Estimates, from a fitted model

# ML-estimated high-frequency permittivity; ML-estimated highest Γ-point phonon frequency [meV]; ML-estimated volume per atom [Å³]
Zn2Ge = 17.8, 23, 17.98
MnBi0.07Sb1.93Te4 (No. 166) = 32.1, 21, 30.3
Fe0.85V2Se3.6S0.4 = 14.1, 43, 18.04
YRuO3 = 6.7, 79, 11.47
Al0.12Ga0.38In0.5P0.2As0.8 = 10.3, 48, 24.6
BaGd2O4 = 4.20, 73, 16.25
BaFe2B2O7 (No. 155) = 3.70, 160, 12.19
Mg0.16Ta1.84Cu1.83O6.39 = 4.98, 110, 11.27